Surrogate-model predictions

θ-Al2O3, Hf_Al-Zn_Al pair by ML-estimated HSE06 (remark: shallow levels aren't counted) → ε(+1/0) above the valence band maximum 0.45 eV